At the ML-r²SCAN level, CaCu2O8V2 (I-42d) shows a mean electron mass of 13.3 electron masses. At the ML model of a learned potential level, Sr0.46Ge0.3Ta0.24O1.146N0.342 glass shows a density of 5.22 g/cm³. According to ML-r²SCAN, AcBi3S6 (P21/m) has an electronic permittivity by r2SCAN of 8.9. According to ML-RPBE, the (111) surface of FeRuB2 (Amm2) has an adsorption energy of H by RPBE of -0.26 eV. According to ML-r2SCAN+U, a (11-26)-oriented O6Sr4W surface (R-3) (from the bulk band edges) has an ionization potential of 2.42 eV. At the ML-r²SCAN level, a single silver impurity atom in Sc (I4/mmm) shows a heat of solution from its element of -0.23 eV. At the ML-r2SCAN+rVV10 level, Sc(SeH)Se (Pmn21) shows a hole mass of 0.55 m_e. At the ML-r²SCAN level, a (01-11)-oriented Cu3Y2Zn14 surface (R-3m) shows a surface energy of 1.37 J/m². According to ML-HSE06, sulfur substituting for antimony in I3Sb (R-3) (remark: further charges may be stable) has a transition level above valence band (0/-1) of 0.95 eV. According to ML-r2SCAN+U, with HSE06's ε∞, MgCoGe2O6 (R-3m) has a static permittivity of 8.8. According to ML-r2SCAN+rVV10, Pm-3m FeCo(110) on Fm-3m Ni(100), fit 3 (remark: this method failed a lab check) has a work of separation of 5.06 J/m². According to ML-r²SCAN, F6NaRb2Sm (Fm-3m) (remark: without LO-TO splitting) has a top optical phonon of 490 cm⁻¹. At the ML-r2SCAN+rVV10 level, a (0 1 3)-oriented N3NiTh2 surface (Immm) shows a surface energy of 1.73 J/m². According to ML-HSE06, phosphorus substituting for selenium in Al2Se3 (Cc) (remark: further charges may be stable) has a transition level above valence band (0/-1) of 0.74 eV. At the ML-r2SCAN+D3 level, Ga11Ge10As27Te41Se11 glass (remark: a learned potential made the glass) shows a predicted gap without tail states of 1.14 eV. According to ML-r2SCAN+rVV10 with HSE06 band edges, face-centered cubic Au(111) deposited on tetragonal AgAlSe2(103) (remark: this method failed a lab check) has an electron barrier of 1.12 eV.